Within ML-GGA-PBEsol, a (110)-oriented monoclinic N5 Ti5 Zr1 surface (Cm, #8) is found to have a surface energy of 2.17 J/m2.
Within ML-r2SCAN with HSE06's shift, melt-quenched amorphous boron bismuth hafnium oxide (Bi/(B+Bi+Hf) = 0.36, Hf/(B+Bi+Hf) = 0.11) (remark: a learned potential made the glass; this method failed a lab check) is found to have an estimated Tauc gap of 4.15 eV.
rhombohedral Co1 Mn1 O12 V6 (R-3, #148) was studied in ML-r²SCAN, where its mean linear thermal expansion at 300 K equals 7.1 ppm/K.
Within ML-r²SCAN, hexagonal Ag5 Be18 Cu4 Hf4 Pd5 (P63/mmc, #194) is found to have a formation energy of -0.28 eV/atom.
the GaAs0.9375Sb0.0625/Ge0.90625Sn0.09375 interface, (110) orientation, at the in-plane lattice constant of GaAs0.8125Sb0.1875 was studied in ML-HSE06+SOC (remark: this method failed a lab check), where its hole barrier from the first layer into the second equals -0.57 eV.
bilayer NiTeO3 was studied in ML-r2SCAN+rVV10 (remark: this method failed a lab check), where its work of separation equals 0.451 J/m².
The (110) surface of Sr3B2S6 (C2/c) (from the bulk band edges) was studied in ML-HSE06, where its ionization energy equals 5.28 eV.
melt-quenched amorphous zirconium strontium oxide (Sr/(Zr+Sr) = 0.46) was studied in ML-r2SCAN+rVV10 (remark: a learned potential made the glass), where its Young's modulus equals 85 GPa.
Within ML-r2SCAN+rVV10 with HSE06 band edges, Os(0001)/MgCO3(10−14) (calcite type) is found to have an electron barrier of 2.91 eV.
rhombohedral Po1 Se1 Si1 (R-3, #148) was studied in ML-HSE06, where its electronic permittivity equals 6.97.
monoclinic Ba1 O11 P4 (P21/c, #14) was studied in ML-HSE06 (remark: without LO-TO splitting), where its highest zone-center phonon frequency equals 1411 cm-1.
Within ML-r²SCAN, hexagonal Bi3 Ge3 O13 Sb1 Sr1 (P63, #173) (temperature: 300) is found to have a mean lattice thermal conductivity with one isotope of each element at 300 K by the Boltzmann equation in r2SCAN of 0.87 W/(m K).